La3Y6Al2GaC9 (Cmc2_1), (100) surface | ML-r²SCAN+D4 | work function 2.83 eV
CsTlSe (Pm) | ML-r²SCAN+rVV10 | formation energy -0.90 eV per atom
Ac3PN5 (I4/mcm) | ML-DFT (r2SCAN) | bulk modulus 121 GPa
CrW/amorphous ZrO2, interfacial oxygen 4.5 nm⁻² | ML-DFT (r2SCAN) (remark: a learned potential made the glass) | unrelaxed work of separation 3.18 J/m²